Estimates from a network trained on simulations for possibly hypothetical materials (not first-principles results):

1. USbSe [P4/nmm, No. 129]: ML-r2SCAN+rVV10 lowest plasmon 17 eV
2. Ca2Pt7N4 [Pmn21]: ML-DFT-r2SCAN lowest plasmon 13 eV